At the ML-r2SCAN level, non-crystalline W64Si25P11 (remark: a learned potential made the glass) shows a density of 14.25 g/cm³.
At the ML-r²SCAN+rVV10 level, (La2O3)0.266(GeO2)0.304(ZrO2)0.291(TeO2)0.139 glass (remark: a learned potential made the glass) shows a density of 5.57 g/cm³.
At the ML-r²SCAN+rVV10 level, Al15Se85 glass (remark: a learned potential made the glass) shows a density of 4.06 g/cm³.
At the ML-r2SCAN level, amorphous Zr65P35 (remark: a learned potential made the glass) shows a density of 5.98 g/cm³.
According to ML-r²SCAN+rVV10, amorphous Cs13Ag87 (remark: a learned potential made the glass) has a density of 7.36 g/cm³.
According to ML-r²SCAN+rVV10, Ta35In32S33 glass (remark: a learned potential made the glass) has a density of 9.06 g/cm³.
At the ML-r2SCAN level, amorphous Si76P24 (remark: a learned potential made the glass) shows a density of 3.31 g/cm³.
At the ML-r²SCAN+rVV10 level, Na8Se17S75 glass (remark: a learned potential made the glass) shows a density of 2.55 g/cm³.
According to ML-r²SCAN+rVV10, (WO3)0.48(SnO2)0.377(In2O3)0.143 glass (remark: a learned potential made the glass) has a density of 6.46 g/cm³.
At the ML-r²SCAN+rVV10 level, Ge45Te42Se13 glass (remark: a learned potential made the glass) shows a density of 5.32 g/cm³.
According to ML-r²SCAN+rVV10, (HfO2)0.814(Al2O3)0.085(La2O3)0.045(ZrO2)0.056 glass (remark: a learned potential made the glass) has a density of 8.28 g/cm³.
According to ML-r²SCAN+rVV10, (Al2O3)0.6(Li2O)0.4 glass (remark: a learned potential made the glass) has a density of 2.67 g/cm³.
At the ML-r²SCAN+rVV10 level, Ga19Te66Se15 glass (remark: a learned potential made the glass) shows a density of 5.39 g/cm³.
According to ML-r²SCAN+rVV10, (ZnO)0.567(SnO2)0.364(Al2O3)0.07 glass (remark: a learned potential made the glass) has a density of 5.78 g/cm³.
According to ML-r²SCAN+rVV10, (Bi2O3)0.414(P2O5)0.225(B2O3)0.162(ZrO2)0.198 glass (remark: a learned potential made the glass) has a density of 6.09 g/cm³.
According to ML-r²SCAN+rVV10, Hf0.65Nb0.2Si0.15O1.185N0.61 glass (remark: a learned potential made the glass) has a density of 7.94 g/cm³.